- AuAl2 on top of β-Ga2O3(010): ML-r2SCAN with HSE06 band edges (remark: this method failed a lab check) electron barrier 0.1 eV
- ZrPo2Te2 in P4/nmm, No. 129, single Te ↔ Zr site swap, charge: 0: ML-r2SCAN energy to exchange two nearby atoms 3.2 eV